Task: estimate the ML-r2SCAN meta-GGA result for the ZnO(10-10)–ScNi<sub>2</sub>Ga interface.
Answer: specific interfacial energy -2.12 J/m²

Q: What does ML-r2SCAN meta-GGA give for Al<sub>8</sub>Co<sub>2</sub>Sn (Immm, no. 71)?
A: The plasma frequency is 3.80 eV.